Machine-learning estimates, not calculations

| compound | functional | work of separation [J/m²] |
|---|---|---|
| tin monoxide (001) on top of AgScSe2(10-10) | estimated r2SCAN+rVV10 | 0.54 |